Formula; Space group; Theory; Result
Sr2NbVO6; #68; ML-HSE06; predicted energy gap 1.9 eV
SrO2; #191; ML-r²SCAN; formation energy per atom -1.9 eV/atom